Estimated by a model fitted to DFT

I4/mcm Ta₂Si(112)/P4/mmm FeNi(101) interface
functional: estimated r²SCAN+rVV10
work per unit area to separate the interface into two free surfaces: 4.37 J/m²

C2/m NbAs₂(201̄)/Fm3̄m ScSb(100) interface
functional: estimated r²SCAN+rVV10
work per unit area to separate the interface into two free surfaces: 1.23 J/m²

Fm3̄m Al(100)/P3̄m1 SnS₂(0001) interface
functional: estimated r²SCAN+rVV10
remark: this method failed a lab check: work of separation
work per unit area to separate the interface into two free surfaces: 1.64 J/m²

Fd-3m PrMg2(110) on Ia-3 Dy2O3(110)
functional: estimated r²SCAN+rVV10
remark: this method failed a lab check: work of separation
work per unit area to separate the interface into two free surfaces: 1.7 J/m²